Properties predicted by machine learning for known or invented materials

With ML-DFT (r2SCAN), we obtain for crystalline Ti3Al on an amorphous ZrO2 substrate (remark: a learned potential made the glass) an unrelaxed work of separation of 4.48 J m-2.
Calculations on amorphous 64.9SiO2-27Sc2O3-8.1Al2O3 (mol%) with ML-hybrid DFT (HSE06) (remark: a learned potential made the glass) yield a predicted band gap including tail states of 5.57 eV.
With ML-r2SCAN+rVV10, we obtain for amorphous Ge37Ag30P33 (remark: a learned potential made the glass) a gravimetric density of 5.99 g cm⁻³.
With ML-HSE06 with spin–orbit coupling, we obtain for the interface of GaP0.875As0.125 with Mg0.5625Zn0.4375S (substrate: GaP(001)) (remark: this method failed a lab check) a VBO (GaAs0.125P0.875 − Zn0.4375Mg0.5625S) of 1.68 eV.
Calculations on Vac_O in orthorhombic CaSr3O4 in Cmmm, orthorhombic with ML-hybrid DFT (HSE06) (remark: further charges may be stable) yield a (0/+) thermodynamic transition level above the valence band edge of 3.94 eV.
With ML-DFT (r2SCAN), we obtain for amorphous Zr52Bi48 oxide (remark: a learned potential made the glass) a static dielectric constant of 25.5.
With ML-r2SCAN+rVV10 with HSE06 band edges, we obtain for Ge (110) [Fd-3m] with a HfS3 (001) [P21/m] overlayer a VBO (HfS3 − Ge) of -1.38 eV.
With ML-DFT (r2SCAN), we obtain for the (102) surface of UTiMg2H6 in Amm2 an adsorption energy of OH calculated with the r²SCAN functional of -2.16 eV.
With ML-hybrid DFT (HSE06), we obtain for orthorhombic ZrMn2N4 in Pmc21, orthorhombic a predicted electronic band gap of 0.07 eV.
Calculations on cubic SrZrNi2(111) in Fm-3m, cubic with ML-DFT (r2SCAN) yield a surface energy per unit area of 0.72 J m-2.
Calculations on the interface of In0.625Al0.375As0.5625P0.4375 with GaSb0.125As0.875 (substrate: GaAs(001)) with ML-HSE06 with spin–orbit coupling (remark: this method failed a lab check) yield a VBO (In0.625Al0.375As0.5625P0.4375 − GaAs0.875Sb0.125) of -0.44 eV.
Calculations on orthorhombic Ho2SiO4Se(100) in Pbcm, orthorhombic (from the bulk band edges) with ML-hybrid DFT (HSE06) (remark: 4f levels left out) yield an ionization potential of 6.23 eV.
With ML-r2SCAN+rVV10 with HSE06 band edges, we obtain for P2/c YTaO4(010) on Fm-3m NaCl(100) a VBO (YTaO4 − NaCl) of -0.29 eV.
Calculations on Pd5Cu6Zn in Immm with ML-DFT (r2SCAN) yield a B_0 of 169 GPa.
Calculations on cubic cerium hexaboride(221) in Pm-3m, cubic with ML-DFT (r2SCAN) yield an adsorption energy of H2O calculated with the r²SCAN functional of -0.92 eV.
With ML-r2SCANh, we obtain for Ca27Po2S25 in P21 a predicted electronic band gap of 2.69 eV.
Calculations on InFe6Se4S4 in P-1 with ML-DFT (PBEsol) yield a predicted electronic band gap of 0.00 eV.
Calculations on amorphous As16Al9Se48Te27 with ML-r2SCAN+rVV10 (remark: a learned potential made the glass) yield a tensile modulus of 18.4 GPa.
With ML-r2SCAN with HSE06's shift, we obtain for amorphous Ge50Ba35La15 oxide (remark: a learned potential made the glass; this method failed a lab check) a predicted Tauc bandgap E_g of 4.93 eV.
Calculations on Au8Bi in P4/nmm with ML-DFT (r2SCAN) yield a heat of formation of 0.06 eV per atom.
With ML-r2SCAN+rVV10, we obtain for Cd3CoAg in Cmmm a B_0 of 81 GPa.
With ML-DFT (r2SCAN), we obtain for monoclinic Y2AuAl2 in C2/m, monoclinic a heat of formation of -0.70 eV per atom.
Calculations on orthorhombic Lu3B3N(100) in Cmm2, orthorhombic with ML-DFT (r2SCAN) yield a surface energy per unit area of 1.81 J m-2.
Calculations on Sr3GeO5 in P-1 with ML-DFT (r2SCAN) yield a predicted electronic band gap of 3.51 eV.
Calculations on Ni (111)/monolayer PbI2 with ML-r2SCAN+rVV10 yield an unrelaxed work of separation W_sep of 0.59 J m-2.
Calculations on tetragonal LaRhBi2 in I4/mmm, tetragonal with ML-DFT (PBEsol) yield a predicted electronic band gap of 0.00 eV.
With ML-hybrid DFT (HSE06), we obtain for orthorhombic Rb2BaBi2 in Ibam, orthorhombic a predicted electronic band gap of 0.63 eV.
With ML-HSE06 with spin–orbit coupling, we obtain for the interface of AlP0.8125As0.1875 with Al0.875Ga0.125As0.125P0.875 (substrate: InP(001)) (remark: this method failed a lab check) a VBO (AlAs0.1875P0.8125 − Al0.875Ga0.125As0.125P0.875) of -0.05 eV.
With ML-r2SCAN+U, we obtain for cubic molybdenum(IV) oxide(311) in Fm-3m, cubic an ionization potential of 5.70 eV.
Calculations on orthorhombic Fr7LaSe12 in Cmc21, orthorhombic with ML-r2SCAN+rVV10 yield a predicted electronic band gap of 1.31 eV.
With ML-r2SCAN with hybrid band edges, we obtain for the amorphous Al0.7B0.3O0.91N0.39/GaN insulator-semiconductor interface (remark: a learned potential made the glass; this method failed a lab check) a CBO (Al0.7B0.3O0.91N0.39 − GaN) of 2.82 eV.
With ML-r2SCAN+rVV10, we obtain for I4/mmm Pa(110) on R-3 Te4O9(0001) (remark: this method failed a lab check) a work of separation of 4.32 J m-2.